| crystal | space group | case | functional | remark | result |
|---|---|---|---|---|---|
| BaSiN2 | Pna21 | - | ML-r2SCAN shifted to the HSE06 gap | - | birefringence at long wavelengths 0.04 |
| orthorhombic LaSbN2 | Pbca, No. 61 | - | ML-r2SCAN meta-GGA | - | transverse sound speed 2.4 km/s |
| SrAlF5 | C2/c | - | ML-r2SCAN meta-GGA | - | predicted least direct gap slope with log volume -5.6 eV |
| trigonal Cu3SnPd2 | P-3m1, No. 164 | - | ML-r2SCAN+rVV10 | - | plasmonic quality −ε1/ε2 at 633 nm 0.7 |
| KLi2YO3 | Pnma | - | ML-r2SCAN+SOC | - | valence spin splitting coefficient α 0.000 eV Å |
| cubic SnHf3O8 | P-43m, No. 215 | Ni(i) defect | ML-r2SCAN, against HSE06's band edges | - | defect's deepest level, from the nearer band edge 2.7 eV |
| orthorhombic InGaRhNi | Pmma, No. 51 | - | ML-r2SCAN meta-GGA | - | elastic constant (C44) 64 GPa |
| rhombohedral Ni2Ba2RbF9 | R3m, No. 160 | - | ML-r2SCAN+U shifted to the HSE06 gap | - | birefringence at 589 nm 0.004 |
| tetragonal Be5Sb2Te4 | I41/amd, No. 141 | S(i) defect | ML-r2SCAN+rVV10, against HSE06's band edges | - | defect's deepest level, from the nearer band edge 0.49 eV |
| triclinic Nb3VO22S4 | P1, No. 1 | - | ML-r2SCAN meta-GGA | - | electron Frohlich coupling 9 |
| tetragonal Sn2PtRhLa | P4/nmm, No. 129 | - | ML-r2SCAN meta-GGA | - | permittivity at 633 nm (ε1) -2 |
| monoclinic NbHf2Sc3Se6 | C2/m, No. 12 | - | ML-r2SCAN meta-GGA | - | elastic constant (C66) 54 GPa |
| orthorhombic PtPd4In2Zn10Hf2 | Pmmm, No. 47 | - | ML-r2SCAN meta-GGA | - | formation energy with spin-orbit coupling -0.4 eV/atom |
| rhombohedral Pd4Lu3 | R-3, No. 148 | - | ML-r2SCAN meta-GGA | - | highest plasma frequency 3.5 eV |
| trigonal VLiCsCl6 | P312, No. 149 | - | ML-r2SCAN+U+rVV10 shifted to the HSE06 gap | - | refractive index at 589 nm 1.9 |
| YPdAl | P-62m | - | ML-r2SCAN meta-GGA | probably metallic, and in good metals electrons carry most of the heat | minimum lattice thermal conductivity 0.72 W/(m K) |